Values estimated by a neural network (not simulated directly):

CuNbS2 (P63mc) by ML-r²SCAN → ferromagnetic stabilization energy relative to the lowest competing magnetic order -7 meV per magnetic atom
Cr2Pd5Pt2 (C2, No. 5) by ML-r²SCAN → ferromagnetic stabilization energy relative to the lowest competing magnetic order -131 meV per magnetic atom